# Learned estimates of DFT results for real and hypothetical materials

ML-r2SCAN+rVV10 with HSE06 band edges predicts that a film of orthorhombic PdSi(011) on orthorhombic Bi2MoO6(110) (remark: this method failed a lab check) has an E_c − E_F at the interface of 0.06 eV.
ML-r2SCAN+rVV10 with HSE06 band edges gives Fm-3m Co2MnSi(111) on C2/m As2Te3(001) (remark: this method failed a lab check) an E_c − E_F at the interface of 0.10 eV.
ML-r2SCAN+rVV10 with HSE06 band edges predicts that Fm-3m Co2FeGa(111) on Pnma GeSe(100) (remark: this method failed a lab check) has an E_c − E_F at the interface of 0.37 eV.
ML-r2SCAN+rVV10 with HSE06 band edges predicts that a film of cubic Laves phase YRh2(110) on tetragonal Ga2AsP(100) [zincblende (110)] (remark: this method failed a lab check) has an E_c − E_F at the interface of 1.10 eV.
ML-r2SCAN+rVV10 with HSE06 band edges predicts that a film of orthorhombic TiSi(210) on orthorhombic perovskite BaTiO3(100) (remark: this method failed a lab check) has an E_c − E_F at the interface of 0.32 eV.
ML-r2SCAN+rVV10 with HSE06 band edges predicts that a film of hcp Er(0001) on stannite-type Ag2ZnSnS4(001) (remark: this method failed a lab check; 4f levels left out) has an E_c − E_F at the interface of 0.40 eV.
ML-r2SCAN+rVV10 with HSE06 band edges predicts that a film of cubic FeCo(110) on tetragonal TeO2(100) (remark: this method failed a lab check) has an E_c − E_F at the interface of 2.08 eV.
ML-r2SCAN+rVV10 with HSE06 band edges predicts that a film of tetragonal Y2BiO2(101) on orthorhombic AlGaN2(100) [wurtzite (11-20)] (remark: this method failed a lab check) has an E_c − E_F at the interface of 1.57 eV.
ML-r2SCAN+rVV10 with HSE06 band edges gives a film of monoclinic NbAs2(001) on orthorhombic AlTaO4(010) (remark: this method failed a lab check) an E_c − E_F at the interface of 0.62 eV.
ML-r2SCAN+rVV10 with HSE06 band edges predicts that a film of tetragonal Mo2N(001) on monoclinic Y2SiO5(10-1) (remark: this method failed a lab check) has an E_c − E_F at the interface of 1.91 eV.
ML-r2SCAN+rVV10 with HSE06 band edges predicts that a film of monoclinic NbSb2(20-1) on rhombohedral MgB9N(0001) (remark: this method failed a lab check) has an E_c − E_F at the interface of 1.09 eV.
ML-r2SCAN+rVV10 with HSE06 band edges gives a film of α-Th(100) on hexagonal CaAgAs(0001) (remark: this method failed a lab check) an E_c − E_F at the interface of 0.03 eV.
ML-r2SCAN+rVV10 with HSE06 band edges gives Pm-3n Nb3Sn(111) on R3m BaTiO3(11-20) (remark: this method failed a lab check) an E_c − E_F at the interface of 0.20 eV.
ML-r2SCAN+rVV10 with HSE06 band edges gives a film of face-centered cubic Ag(100) on orthorhombic As2O5(100) (remark: this method failed a lab check) an E_c − E_F at the interface of 0.17 eV.
ML-r2SCAN+rVV10 with HSE06 band edges predicts that Pm-3m PrHg(100) on Pnma BaCu2Se2(100) (remark: this method failed a lab check; 4f levels left out) has an E_c − E_F at the interface of 0.49 eV.
ML-r2SCAN+rVV10 with HSE06 band edges gives Fm-3m TiN(100) on Pna21 BeSiN2(010) (remark: this method failed a lab check) an E_c − E_F at the interface of 3.36 eV.